junction between β-(AlxGa1−x)2O3 (x = 0.375) and β-AlGaO3, strained to β-Al1.5Ga0.5O3 (010) | an ML model of a dielectric-dependent hybrid + spin-orbit coupling (remark: this method failed a lab check) | electron barrier from the first layer into the second 0.33 eV